Machine-learning estimates, not calculations

Formula & Functional & Remark & Work of separation [J/m²] \\
\hline
InGaO₃(101̄0) [P6₃/mmc] with a Na(110) [Im3̄m] overlayer & ML-predicted r2SCAN+rVV10 & this method failed a lab check: work of separation & 1.5 \\
BeO(101̄0) [P6₃mc] with a NbGa₃(001) [I4/mmm] overlayer & ML-predicted r2SCAN+rVV10 & this method failed a lab check: work of separation & 0.79 \\
LuNiSb(110) [F4̄3m] with a ZnS(110) [F4̄3m] overlayer & ML-predicted r2SCAN+rVV10 & - & 1.13 \\
Ru₅Si₃(110) [Pbam] with a MoSi₂(110) [I4/mmm] overlayer & ML-predicted r2SCAN+rVV10 & - & 4.68 \\
Ti₆O(0001) [P3̄1c] with a ZrNi₃(101̄0) [P6₃/mmc] overlayer & ML-predicted r2SCAN+rVV10 & - & 5.11 \\
I4/mcm RbN3(112) on I-42m Cu2CdSiTe4(110) & ML-predicted r2SCAN+rVV10 & - & 0.48 \\
Pm-3m FeCo(110) on I4/mcm Co2B(110) & ML-predicted r2SCAN+rVV10 & - & 4.47 \\
Nb₂Se₃(101̄) [P2₁/m] with a Tl(101̄1) [P6₃/mmc] overlayer & ML-predicted r2SCAN+rVV10 & - & 0.65 \\
P4/mmm FePt(001) on Fm-3m ZrB12(100) & ML-predicted r2SCAN+rVV10 & - & 4.96 \\
KH(100) [Fm3̄m] with a CoGa(110) [Pm3̄m] overlayer & ML-predicted r2SCAN+rVV10 & this method failed a lab check: work of separation & 0.53 \\
WSi₂(110) [I4/mmm] with an Ir(110) [Fm3̄m] overlayer & ML-predicted r2SCAN+rVV10 & - & 5.28 \\
Fm-3m LaMg3(110) on P-3m1 CaCd2P2(0001) & ML-predicted r2SCAN+rVV10 & this method failed a lab check: work of separation & 1.35 \\
LaZn(111) [Pm3̄m] with a PrMg(100) [Pm3̄m] overlayer & ML-predicted r2SCAN+rVV10 & - & 1.93 \\
CuI(0001)B [P6₃mc] with a FeNi₃(111) [Pm3̄m] overlayer & ML-predicted r2SCAN+rVV10 & this method failed a lab check: work of separation & 1.43 \\
SrAgP(101̄0) [P6₃/mmc] with a ThGe(100) [Fm3̄m] overlayer & ML-predicted r2SCAN+rVV10 & this method failed a lab check: work of separation & 1.24 \\
Pnma ThS2(100) on Fm-3m LiI(100) & ML-predicted r2SCAN+rVV10 & - & 0.37 \\
W₅Si₃(100) [I4/mcm] with a HoRh(110) [Pm3̄m] overlayer & ML-predicted r2SCAN+rVV10 & - & 2.92 \\
Sr₂ZnN₂(001) [I4/mmm] with a Mo₂N(001) [I4₁/amd] overlayer & ML-predicted r2SCAN+rVV10 & this method failed a lab check: work of separation & 1.37 \\
P213 PdGa(110) on P213 RuSi(110) & ML-predicted r2SCAN+rVV10 & this method failed a lab check: work of separation & 3.66 \\
Pm-3m LaZn(100) on Fm-3m Ag(111) & ML-predicted r2SCAN+rVV10 & - & 2.12 \\
Pb(110) [Fm3̄m] with a Ru(0001) [P6₃/mmc] overlayer & ML-predicted r2SCAN+rVV10 & - & 2.5 \\
Imm2 SrSi6N8(110) on P63mc AlN(10-10) & ML-predicted r2SCAN+rVV10 & - & 2.05 \\
Tl(0001) on LiGaO2(100) (β-NaFeO2 structure) & ML-predicted r2SCAN+rVV10 & this method failed a lab check: a work of adhesion's change between two substrates & 0.95 \\
YPt₂(110) [Fd3̄m] with a LaRu₂(110) [Fd3̄m] overlayer & ML-predicted r2SCAN+rVV10 & - & 3.9 \\